Estimated by a model fitted to DFT

ML-predicted r2SCAN+rVV10 run on Ru-terminated caesium chloride-structured RuSi(111) covered by TiAl(101) (remark: this method has passed no lab check, and failed one on pairs that react) finished: reversible work per unit area to separate the interface into two free surfaces = 4 J m⁻²